Surrogate-model predictions

NbB(010)/Hg3S2Cl2(100) was studied in surrogate r²SCAN+rVV10 (remark: this method failed a lab check: work of separation), where its work of separation equals 3.23 J m-2.

SrHg(100)/V3B2(100) was studied in surrogate r²SCAN+rVV10, where its work of separation equals 2.27 J m-2.

I4/mmm Ca4Bi2O(001) on R-3m BaGeF6(01-12) was studied in surrogate r²SCAN+rVV10, where its work of separation equals 0.64 J m-2.

Cmcm YGe(001) on R-3m KNdTe2(0001) was studied in surrogate r²SCAN+rVV10 (remark: this method failed a lab check: work of separation), where its work of separation equals 0.31 J m-2.

Nb3Se4(10-10)/Pt2Ge3(201) was studied in surrogate r²SCAN+rVV10, where its work of separation equals 1.61 J m-2.

CuAl2(101)/CoB(001) was studied in surrogate r²SCAN+rVV10, where its work of separation equals 3.61 J m-2.

Within surrogate r²SCAN+rVV10, BaZnO2(10-10)/InSe(0001) [P63/mmc] is found to have a work of separation of 0.41 J m-2.

Within surrogate r²SCAN+rVV10, CoGe(100)/MgBr2(0001) (remark: this method failed a lab check: work of separation) is found to have a work of separation of 0.24 J m-2.

Within surrogate r²SCAN+rVV10, Tl(0001)/NaInSe2(10-14) (remark: this method failed a lab check: work of separation) is found to have a work of separation of 0.47 J m-2.

Within surrogate r²SCAN+rVV10, ZrW2(110)/V3S(100) is found to have a work of separation of 4.75 J m-2.

TiC(100)/Ni3P(110) was studied in surrogate r²SCAN+rVV10, where its work of separation equals 3.04 J m-2.

P63/mmc MnAs(10-10) on F-43m ZnS(100) was studied in surrogate r²SCAN+rVV10 (remark: this method failed a lab check: work of separation), where its work of separation equals 0.75 J m-2.

LaRh2(110)/SrSn(111) was studied in surrogate r²SCAN+rVV10, where its work of separation equals 2.12 J m-2.

Within surrogate r²SCAN+rVV10, Fm-3m TiC(100) on Fm-3m NdS(100) is found to have a work of separation of 1.29 J m-2.

Within surrogate r²SCAN+rVV10, ScRh3(100)/Zr2InN(0001) is found to have a work of separation of 5.88 J m-2.

Within surrogate r²SCAN+rVV10, HoMg(110)/HfRu(111) is found to have a work of separation of 3.46 J m-2.

Within surrogate r²SCAN+rVV10, Pm-3m YPt3(100) on Cmce CoGe2(110) is found to have a work of separation of 3.92 J m-2.

GdTaO4(001)/La2Sn2O7(100) was studied in surrogate r²SCAN+rVV10, where its work of separation equals 1.53 J m-2.

Within surrogate r²SCAN+rVV10, ThN(100)/YZn(110) is found to have a work of separation of 1.72 J m-2.

Co2MnSi(211)/TiAl3(001) was studied in surrogate r²SCAN+rVV10, where its work of separation equals 4.04 J m-2.

Within surrogate r²SCAN+rVV10, Fm-3m ScS(100) on Cmcm HfGe2(010) is found to have a work of separation of 2.49 J m-2.

Na(100)/YB6(111) was studied in surrogate r²SCAN+rVV10, where its work of separation equals 0.79 J m-2.

Within surrogate r²SCAN+rVV10, Ce(111) in contact with MgWO4(−111) (remark: this method failed a lab check: a work of adhesion's change between two substrates) is found to have a work of separation of 2.37 J m-2.

Within surrogate r²SCAN+rVV10, NiAl(110)/Pd20Te7(01-12) is found to have a work of separation of 2.83 J m-2.

Co2MnGe(100)/Ni(111) was studied in surrogate r²SCAN+rVV10, where its work of separation equals 4.45 J m-2.

Within surrogate r²SCAN+rVV10, WN(10-10)/CoAsS(010) (remark: this method failed a lab check: work of separation) is found to have a work of separation of 0.64 J m-2.

Within surrogate r²SCAN+rVV10, Zr(0001) in contact with B-terminated ZrB2(0001) (remark: this method has passed no lab check, and failed one on pairs that react) is found to have a work of separation of 7.97 J m-2.

Within surrogate r²SCAN+rVV10, Ir4Si5(100)/SrMg2N2(0001) (remark: this method failed a lab check: work of separation) is found to have a work of separation of 2.51 J m-2.

Pt(111)/Mo5Ge3(101) was studied in surrogate r²SCAN+rVV10, where its work of separation equals 4.39 J m-2.

Within surrogate r²SCAN+rVV10, Fm-3m Au(100) on Cmcm Hf3AlN(010) is found to have a work of separation of 4.3 J m-2.

Within surrogate r²SCAN+rVV10, SrHg(110)/Rh2P(110) is found to have a work of separation of 2.58 J m-2.

Within surrogate r²SCAN+rVV10, TbMg(110)/Zr3AlN(010) is found to have a work of separation of 2.55 J m-2.